Crystal	Theory	Mass per unit volume [g cm⁻³]
a-Si-La-O-N (cation ratio Si:La = 90:10, N/(N+O) = 0.24)	an ML model of a learned potential	2.92